# Approximate values from a learned model for known or invented materials (not first-principles results)

Calculations on AlGaS₃ (space group Cmc2₁, orthorhombic) (temperature: 300 K) with ML-r²SCAN+rVV10 yield an upper cut-off frequency enclosing 90% of the integrated spectral thermal conductivity κ(ω) of 146 cm^-1. Calculations on Ge₁₃H₁₃NOSe (space group P-1, triclinic) with ML-r²SCAN+rVV10 shifted to the HSE06 gap yield a static refractive index n(0) of 2.64. Calculations on Ag8Al2Si (space group C2/m) with ML-DFT (r2SCAN) yield a DOS(EF) of 0.258 per eV per atom. With ML-r²SCAN+rVV10, we obtain for the cubic Xe (100)/tetragonal SrMoO₄ (001) interface an interface dipole Δ of -0.17 eV. Calculations on CaCl₁₈Cs₅K₃Tl₆Zn (space group P2₁/m, monoclinic) with ML-hybrid DFT (HSE06) yield an estimated minimum vertical gap between the valence and conduction bands of 4.56 eV. With ML-r²SCAN+rVV10, we obtain for Sr5P4 (space group Cmce) a c-axis hole effective mass of 0.51 mₑ. Calculations on KNd4TlAgS8I (space group P21/c) with ML-DFT (r2SCAN) yield a me*[001] of 0.70 mₑ. Calculations on FePd₂ScY₄Zn₄ (space group P3, trigonal) with ML-DFT (r2SCAN) yield an energy of the lowest non-ferromagnetic order relative to the ferromagnetic state of -12 meV per magnetic atom.